{"compound": "orthorhombic Pt₂Sc", "space_group": "#62", "system": "(013) surface", "method": "an ML model of the study of adsorption in HSE06+D4 (starting from r2SCAN's structures)", "HSE06+D4 adsorption energy of hydrogen [eV]": -0.8}
{"compound": "tetragonal Ga₂Pd₅Si", "space_group": "#139", "system": "(100) surface", "method": "an ML model of the study of adsorption in HSE06 (starting from r2SCAN's structures)", "Ead of N using HSE06 [eV]": 0.6}
{"compound": "DyTl3", "space_group": "Pm-3m", "system": "(111) surface", "method": "ML-RPBE", "E_ads(H) from RPBE [eV]": 0.1}
{"compound": "rhombohedral Pd₃Se₈", "space_group": "#148", "system": "(10-10) surface", "method": "ML-RPBE", "E_ads(H) from RPBE [eV]": 0.1}